Estimated by a model fitted to DFT

- BaCu2S2(101) [Pnma]/RbHoS2(0001) [R-3m] interface: estimated r2SCAN+rVV10 W_sep 0.61 J/m2
- Mg(0001) [P63/mmc]/Dy(0001) [P63/mmc] interface: estimated r2SCAN+rVV10 W_sep 1.76 J/m2
- Ir(110) [Fm-3m]/ZrB2(10-11) [P6/mmm] interface: estimated r2SCAN+rVV10 W_sep 5.06 J/m2
- Si3N4(0001) [P63/m]/MgBe2N2(0001) [P-3m1] interface: estimated r2SCAN+rVV10 W_sep 1.91 J/m2
- K2PdCl6(111) [Fm-3m]/NiCl2(0001) [R-3m] interface: estimated r2SCAN+rVV10 W_sep 0.22 J/m2
- Ca4Bi2O(001) [I4/mmm]/TiO2(100) [P42/mnm] interface: estimated r2SCAN+rVV10 W_sep 0.97 J/m2
- Cmcm Hf3AlN(010) on Fm-3m Na2Te(111): estimated r2SCAN+rVV10 (remark: this method failed a lab check: work of separation) W_sep 1.03 J/m2
- LiPd(10-10) [P-6m2]/PtGe(011) [Pnma] interface: estimated r2SCAN+rVV10 W_sep 2.5 J/m2
- Ti2O(10-10) [P-3m1]/WN(10-10) [P-6m2] interface: estimated r2SCAN+rVV10 W_sep 4.34 J/m2
- Mo2N(101) [I41/amd]/YCo5(11-21) [P6/mmm] interface: estimated r2SCAN+rVV10 W_sep 4.46 J/m2
- I-42d SiO2(101) on Fmmm Rb2P3(001): estimated r2SCAN+rVV10 W_sep 0.98 J/m2
- FeB(001) [Pnma]/GdGaO3(001) [Pnma] interface: estimated r2SCAN+rVV10 (remark: this method failed a lab check: work of separation) W_sep 2.29 J/m2
- Fm-3m Pb(111) on Cmcm TiSi2(010): estimated r2SCAN+rVV10 W_sep 1.81 J/m2
- TiRu(111) [Pm-3m]/Nb3Au(111) [Pm-3n] interface: estimated r2SCAN+rVV10 W_sep 5.73 J/m2
- FePt(001) [P4/mmm]/RbGeI3(100) [Pm-3m] interface: estimated r2SCAN+rVV10 (remark: this method failed a lab check: work of separation) W_sep 1.28 J/m2
- MoO2(100)–Ce(001) interface: estimated r2SCAN+rVV10 (remark: this method has passed no lab check, and failed one on pairs that react) W_sep 2.96 J/m2
- Li2S(110) [Fm-3m]/TbNiSb(110) [F-43m] interface: estimated r2SCAN+rVV10 W_sep 0.8 J/m2
- HfSi(210) [Pnma]/PtCoO2(0001) [R-3m] interface: estimated r2SCAN+rVV10 W_sep 5.83 J/m2
- TiRe(111) [Pm-3m]/Dy2O2Te(103) [I4/mmm] interface: estimated r2SCAN+rVV10 (remark: this method failed a lab check: work of separation) W_sep 1.99 J/m2
- Ta2AlC(0001) [P63/mmc]/C(111) [Fd-3m] interface: estimated r2SCAN+rVV10 (remark: this method failed a lab check: work of separation) W_sep 6.42 J/m2
- V3B4(110) [Immm]/Ti8Se3(20-1) [C2/m] interface: estimated r2SCAN+rVV10 W_sep 4.51 J/m2
- LaPO4(001)–In(101) interface: estimated r2SCAN+rVV10 (remark: this method failed a lab check: a work of adhesion's change between two substrates) W_sep 0.46 J/m2
- O-terminated PdCoO2(0001)–Al3Sc(111) interface: estimated r2SCAN+rVV10 (remark: this method has passed no lab check, and failed one on pairs that react) W_sep 4.47 J/m2
- Pbcn W2C(010) on P6/mmm YSi2(10-11): estimated r2SCAN+rVV10 W_sep 3.59 J/m2